Task: estimate the ML-r2SCAN result for Rb$_2$AgScF$_6$ (110) (#225).
Answer: ionization potential 6.21 eV

Task: estimate the ML-r2SCAN+U result for Ti$_2$GeO$_5$ (#29).
Answer: hole mass 1.83 m_e